Learned estimates of DFT results for known or invented materials (not first-principles results)

1. CsNaHfTe3 (P-4): ML-DFT (r2SCAN) isotope-pure κph at T = 300 K, averaged over directions (BTE, r2SCAN) 0.36 W m-1 K-1
2. hexagonal molybdenum dinitride (P6_3/mmc), 300 K: ML-DFT (r2SCAN) lattice thermal conductivity κ_pure of isotopically pure material 188 W m-1 K-1
3. monoclinic Ag1 Na3 Si2 Te8 Zn2 (Pc): ML-DFT (r2SCAN) isotope-pure κph at T = 300 K, averaged over directions (BTE, r2SCAN) 0.39 W m-1 K-1
4. orthorhombic Cd1 Cu2 Si1 Te4 (Pmn2_1): ML-DFT (r2SCAN) isotope-pure κph at T = 300 K, averaged over directions (BTE, r2SCAN) 4.0 W m-1 K-1
5. GeSi2 (Cmcm), temperature: 300: ML-DFT (r2SCAN) isotope-pure κph at T = 300 K, averaged over directions (BTE, r2SCAN) 66 W m-1 K-1
6. orthorhombic Mg1 Mn1 O10 V4 (Amm2), 300 K: ML-r2SCAN+U lattice thermal conductivity κ_pure of isotopically pure material 6.7 W m-1 K-1
7. monoclinic O13 P1 Pb4 Ru1 Sn2 (P2_1), temperature: 300: ML-DFT (r2SCAN) isotope-pure κph at T = 300 K, averaged over directions (BTE, r2SCAN) 0.89 W m-1 K-1
8. monoclinic C8H4ClN2OTl (P2_1/c), 300 K: ML-DFT (r2SCAN) lattice thermal conductivity κ_pure of isotopically pure material 0.79 W m-1 K-1
9. rhombohedral Cs3 Cu3 S8 Ta2 (R3m): ML-DFT (r2SCAN) isotope-pure κph at T = 300 K, averaged over directions (BTE, r2SCAN) 0.59 W m-1 K-1
10. monoclinic Mn1 Na5 Ni2 O13 S2 (P2_1/c), 300 K: ML-r2SCAN+U lattice thermal conductivity κ_pure of isotopically pure material 1.51 W m-1 K-1
11. K3ThCl7 (Cm), at 300 K: ML-r2SCAN+rVV10 lattice thermal conductivity κ_pure of isotopically pure material 0.50 W m-1 K-1
12. hexagonal barium gallate (P6_3), temperature: 300: ML-r2SCAN+rVV10 isotope-pure κph at T = 300 K, averaged over directions (BTE, r2SCAN) 1.05 W m-1 K-1